Machine-learning estimates, not calculations

According to estimated r2SCAN+rVV10, the hexagonal Ta3AlC2(0001)/rhombohedral NaTmS2(0001) interface (remark: this method failed a lab check: work of separation) has a work per unit area to separate the interface into two free surfaces of 1.3 J m⁻².

At the estimated r2SCAN+rVV10 level, the rhombohedral Ti2O3(0001)/hexagonal AgCoO2(0001) interface (remark: this method failed a lab check: work of separation) shows a work per unit area to separate the interface into two free surfaces of 1.9 J m⁻².